Q: What does ML-DFT (r2SCAN) give for the ReTi–amorphous Al<sub>2</sub>O<sub>3</sub> interface, with 2 interfacial O atoms per nm² (remark: a learned potential made the glass)?
A: The unrelaxed work of separation is 3.18 J/m².

Q: What does ML-DFT (r2SCAN) give for the FeZr–amorphous ZrO<sub>2</sub> interface (remark: a learned potential made the glass)?
A: The unrelaxed work of separation is 3.70 J/m².

Task: estimate the ML-DFT (r2SCAN) result for the HfY–amorphous Al<sub>2</sub>O<sub>3</sub> interface, with 7 interfacial O atoms per nm² (remark: a learned potential made the glass).
Answer: unrelaxed work of separation 2.86 J/m²

Task: estimate the ML-DFT (r2SCAN) result for the Pb<sub>3</sub>Pt–amorphous HfSiO<sub>4</sub> interface, with 7 interfacial O atoms per nm² (remark: a learned potential made the glass).
Answer: unrelaxed work of separation 1.60 J/m²

Task: estimate the ML-DFT (r2SCAN) result for the Nb<sub>3</sub>Al–amorphous ZrO<sub>2</sub> interface (remark: a learned potential made the glass).
Answer: unrelaxed work of separation 2.69 J/m²

Q: What does ML-DFT (r2SCAN) give for the Zn<sub>3</sub>Ba–amorphous SiO<sub>2</sub> interface (remark: a learned potential made the glass)?
A: The unrelaxed work of separation is 1.60 J/m².

Q: What does ML-DFT (r2SCAN) give for the W<sub>3</sub>Pd–amorphous HfO<sub>2</sub> interface (remark: a learned potential made the glass)?
A: The unrelaxed work of separation is 2.26 J/m².

Q: What does ML-DFT (r2SCAN) give for the largely disordered LuY–amorphous ZrO<sub>2</sub> interface (remark: a learned potential made the glass)?
A: The unrelaxed work of separation is 5.31 J/m².